Sr2IrTaO6 [P21/c]
functional: ML-r2SCAN+U
energy of the next same-spin conduction band above the lowest conduction band: 0.03 eV

CeH2Cl6 [C2/c]
functional: ML-r2SCAN+rVV10
energy of the next same-spin conduction band above the lowest conduction band: 0.01 eV

rhombohedral H4MnP2S4 [R-3]
functional: ML-r2SCAN meta-GGA
energy of the next same-spin conduction band above the lowest conduction band: 0.02 eV

PuHCl3 [Cmcm]
functional: ML-r2SCAN+rVV10
energy of the next same-spin conduction band above the lowest conduction band: 0.03 eV

monoclinic CoH5N9P4 [P2_1/c]
functional: ML-r2SCAN+rVV10
energy of the next same-spin conduction band above the lowest conduction band: 0.01 eV

monoclinic EuO11RuSr2V2 [C2/c]
functional: ML-r2SCAN+U
energy of the next same-spin conduction band above the lowest conduction band: 0.01 eV

orthorhombic CdCoMgO4 [Imma]
functional: ML-r2SCAN+U
energy of the next same-spin conduction band above the lowest conduction band: 0.02 eV

monoclinic Co3O8P2 [P2_1/c]
functional: ML-r2SCAN+U
energy of the next same-spin conduction band above the lowest conduction band: 0.01 eV

NiIn2GeO6 [P-3c1]
functional: ML-r2SCAN+U
energy of the next same-spin conduction band above the lowest conduction band: 1.81 eV

monoclinic CuO4S [C2/c]
functional: ML-r2SCAN+U
energy of the next same-spin conduction band above the lowest conduction band: 0.02 eV

CuPuF6 [I4/mmm]
functional: ML-r2SCAN+U
energy of the next same-spin conduction band above the lowest conduction band: 0.17 eV

orthorhombic Mg14O16SrV [Pmmm]
functional: ML-r2SCAN+U
energy of the next same-spin conduction band above the lowest conduction band: 1.49 eV

monoclinic Li11Ni6O17Ti [C2/c]
functional: ML-r2SCAN+U
energy of the next same-spin conduction band above the lowest conduction band: 0.04 eV

monoclinic K2PuS3 [C2/m]
functional: ML-r2SCAN+rVV10
energy of the next same-spin conduction band above the lowest conduction band: 0.02 eV

orthorhombic Ag2FeInSe4 [Pmn2_1]
functional: ML-r2SCAN+rVV10
energy of the next same-spin conduction band above the lowest conduction band: 0.01 eV

CuZnPdO4 [Imma]
functional: ML-r2SCAN meta-GGA
energy of the next same-spin conduction band above the lowest conduction band: 0.22 eV

triclinic CoGe2Li4NiO10 [P-1]
functional: ML-r2SCAN+U
energy of the next same-spin conduction band above the lowest conduction band: 0.17 eV

rhombohedral CuSTeY [R-3m]
functional: ML-r2SCAN meta-GGA
energy of the next same-spin conduction band above the lowest conduction band: 0.20 eV

Cs2CdMoBr8 [P21/c]
functional: ML-r2SCAN+rVV10
energy of the next same-spin conduction band above the lowest conduction band: 0.86 eV

Ag2OsCl2F4 [C2/m]
functional: ML-r2SCAN meta-GGA
energy of the next same-spin conduction band above the lowest conduction band: 0.03 eV

monoclinic Au2CrS6Ti2 [C2/m]
functional: ML-r2SCAN meta-GGA
energy of the next same-spin conduction band above the lowest conduction band: 0.09 eV

tetragonal Li6NiO4 [P4_2/nmc]
functional: ML-r2SCAN+U
energy of the next same-spin conduction band above the lowest conduction band: 0.01 eV

trigonal F6IrSr [P-31c]
functional: ML-r2SCAN meta-GGA
energy of the next same-spin conduction band above the lowest conduction band: 1.61 eV

tetragonal Li6Ni3O13Se3Zn [P4_2/nmc]
functional: ML-r2SCAN+U
energy of the next same-spin conduction band above the lowest conduction band: 0.02 eV